Estimates for ideal, clean interfaces

## AlB2-type YSi2(10-10)/PtSi(011)
ML-r2SCAN+rVV10 results
work of separation: 1.81 J/m²

## LaPb3(110)/TiSi2(021) (Cmcm)
ML-r2SCAN+rVV10 results
work of separation: 1.69 J/m²

## OsAl2(101)/HfGeO4(112)
ML-r2SCAN+rVV10 results
work of separation: 2.35 J/m²

## Pm-3m MgAu(110) on P41212 TeO2(100)
ML-r2SCAN+rVV10 results
remark: this method failed a lab check: work of separation
work of separation: 1.51 J/m²

## AgScO2(01-12)/4H SiC(10-10)
ML-r2SCAN+rVV10 results
work of separation: 2.32 J/m²

## Fe2O3(10-11)/KAlF4(001)
ML-r2SCAN+rVV10 results
work of separation: 0.38 J/m²

## Cu(111) bonded to antifluorite-type Na2O(110)
ML-r2SCAN+rVV10 results
remark: this method failed a lab check: a work of adhesion's change between two substrates
work of separation: 1.1 J/m²

## Ca3SnO(110)/FeP2(010)
ML-r2SCAN+rVV10 results
work of separation: 1.42 J/m²

## Al(110)/NbSe2(0001)
ML-r2SCAN+rVV10 results
work of separation: 1.11 J/m²

## Pnma Ni2Si(001) on Fd-3m HfW2(100)
ML-r2SCAN+rVV10 results
work of separation: 5.22 J/m²

## I4/mcm Nb5Ge3(101) on P21/c MoO2(10-1)
ML-r2SCAN+rVV10 results
work of separation: 2.96 J/m²

## Mg(10-11)/HfTe2(0001)
ML-r2SCAN+rVV10 results
work of separation: 0.61 J/m²

## Ti5Si3(10-11)/TaS2(0001)
ML-r2SCAN+rVV10 results
work of separation: 2.58 J/m²

## Ru4Si3(001)/Y2MoO6(010)
ML-r2SCAN+rVV10 results
remark: this method failed a lab check: work of separation
work of separation: 1.73 J/m²

## TlBiS2(10-14)/CuInTe2(110)
ML-r2SCAN+rVV10 results
work of separation: 0.52 J/m²

## P6322 Ni3N(11-21) on Pmc21 AlGaN2(110) [wurtzite (10-10)]
ML-r2SCAN+rVV10 results
remark: this method failed a lab check: work of separation
work of separation: 2.32 J/m²

## P6/mmm TaB2(0001) on I-42m Cu2CdGeTe4(103)
ML-r2SCAN+rVV10 results
remark: this method failed a lab check: work of separation
work of separation: 3.02 J/m²

## ZrAl3(001)/AlInAs2(001) [zincblende (100)]
ML-r2SCAN+rVV10 results
remark: this method failed a lab check: work of separation
work of separation: 1.66 J/m²

## Nb6C5(021)/Os(10-10)
ML-r2SCAN+rVV10 results
work of separation: 4.12 J/m²

## FeAl6(100)/Ba2Nb5O9(001)
ML-r2SCAN+rVV10 results
work of separation: 1.54 J/m²

## Hf3AlN(001)/BaMoO3(110)
ML-r2SCAN+rVV10 results
work of separation: 2.4 J/m²

## Cd(0001) bonded to zircon-type ZrSiO4(100)
ML-r2SCAN+rVV10 results
remark: this method failed a lab check: a work of adhesion's change between two substrates
work of separation: 0.51 J/m²

## Ti2InN(0001)/Zr2Si(211)
ML-r2SCAN+rVV10 results
work of separation: 3.98 J/m²

## Pd3Te2(021)/Pd(111)
ML-r2SCAN+rVV10 results
work of separation: 2.44 J/m²